Rough figures, taken from calculations and perturbed at random

[approximate HSE06] 4H-SiC in P63mc, complex of Be occupying one Si site and the Al-on-Si substitution at nearest-neighbour separation: thermodynamic charge transition level (-2/-3) from the valence band = 1.5 eV